Estimated by a model fitted to DFT

Calculations on the cubic TaN (100)/cubic MgTe2 (100) interface with estimated r2SCAN+rVV10 (remark: this method failed a lab check: work of separation) yield a work of separation of 1 J/m2. With estimated r2SCAN+rVV10, we obtain for the cubic TaN (100)/cubic LuRh2 (110) interface a work of separation of 3.2 J/m2. Calculations on the monoclinic Ni3Sn4 (20-1)/cubic Li2S (111) interface with estimated r2SCAN+rVV10 (remark: this method failed a lab check: work of separation) yield a work of separation of 0.6 J/m2. With estimated r2SCAN+rVV10, we obtain for Pmmn TaNi3(010) on Immm Na2PtO2(011) (remark: this method failed a lab check: work of separation) a work of separation of 1.2 J/m2. With estimated r2SCAN+rVV10, we obtain for P63mc MoN(10-10) on F-43m AlP(110) (remark: this method failed a lab check: work of separation) a work of separation of 2.5 J/m2. With estimated r2SCAN+rVV10, we obtain for the orthorhombic TiGe2 (010)/tetragonal TaP (101) interface a work of separation of 2.6 J/m2. Calculations on C2/c BiO2(100) on R-3 CaPdF6(01-12) with estimated r2SCAN+rVV10 yield a work of separation of 0.4 J/m2. Calculations on the anti-ThCr2Si2-type Gd2BiO2 (103)/tetragonal Ca4As2O (001) interface with estimated r2SCAN+rVV10 (remark: this method failed a lab check: work of separation) yield a work of separation of 0.8 J/m2. Calculations on the α-Co2Si (101)/cubic Li2AgSb (110) interface with estimated r2SCAN+rVV10 (remark: this method failed a lab check: work of separation) yield a work of separation of 2.1 J/m2. With estimated r2SCAN+rVV10, we obtain for the rhombohedral Sr2NI (10-11)/cubic CaF2 (110) interface a work of separation of 0.4 J/m2. Calculations on the orthorhombic Na2S5 (011)/rhombohedral KLaO2 (10-14) interface with estimated r2SCAN+rVV10 yield a work of separation of 0.5 J/m2. Calculations on Fm-3m Ir(100) on Fm-3m LaSe(100) with estimated r2SCAN+rVV10 yield a work of separation of 3 J/m2. Calculations on the trigonal Ta2C (10-10)/H-phase Ti2AlN (10-10) interface with estimated r2SCAN+rVV10 yield a work of separation of 3.4 J/m2. With estimated r2SCAN+rVV10, we obtain for the Ir (001)–PtSi (111) (MnP structure) interface (remark: this method has passed no lab check, and failed one on pairs that react) a work of separation of 4.2 J/m2. With estimated r2SCAN+rVV10, we obtain for the orthorhombic Mo2C (101)/cubic Laves phase PrMg2 (111) interface a work of separation of 3.4 J/m2. With estimated r2SCAN+rVV10, we obtain for the hexagonal Ta2GaC (0001)/tetragonal Ni2B (101) interface a work of separation of 5.3 J/m2. Calculations on the hexagonal NbN (10-10)/trirutile MgSb2O6 (100) interface with estimated r2SCAN+rVV10 (remark: this method failed a lab check: work of separation) yield a work of separation of 1.4 J/m2. Calculations on the rhombohedral InF3 (01-12)/tetragonal CuGaS2 (101) interface with estimated r2SCAN+rVV10 yield a work of separation of 0.9 J/m2. Calculations on the Zn (0001)–GeO2 (100) (rutile structure) interface with estimated r2SCAN+rVV10 (remark: this method failed a lab check: a work of adhesion's change between two substrates) yield a work of separation of 0.4 J/m2. With estimated r2SCAN+rVV10, we obtain for the tetragonal Ta2Ni (211)/L12 NbRh3 (100) interface a work of separation of 5.3 J/m2. With estimated r2SCAN+rVV10, we obtain for the face-centered cubic Pt (100)/vacancy-ordered double perovskite Cs2ZrCl6 (100) interface (remark: this method failed a lab check: work of separation) a work of separation of 0.4 J/m2. Calculations on the hexagonal TiB2 (10-12)/α-Ta (100) interface with estimated r2SCAN+rVV10 yield a work of separation of 4.5 J/m2. Calculations on Cmcm Nb2B3(111) on Im-3m Na(110) with estimated r2SCAN+rVV10 yield a work of separation of 1.3 J/m2. Calculations on the face-centered cubic Pt (111)/CrSi2-type TaGe2 (10-11) interface with estimated r2SCAN+rVV10 yield a work of separation of 3.9 J/m2.